ML-r²SCAN on a learned potential's paths predicts that migration of the Sr interstitial in AlInO₅Sr₂ [No. 194] (ion charge: 2, path: the easiest) has a migration energy of 0.55 eV.

ML-r2SCAN meta-GGA predicts that H₂Nb₂Os [No. 139] has an enthalpy of formation of -0.25 eV/atom.